# Output of a DFT surrogate (not calculations)

formula & functional & Gibbs energy of GB segregation [eV] \\
\hline
Te solute in Ni at 750 K & ML-r2SCAN meta-GGA & -0.92 \\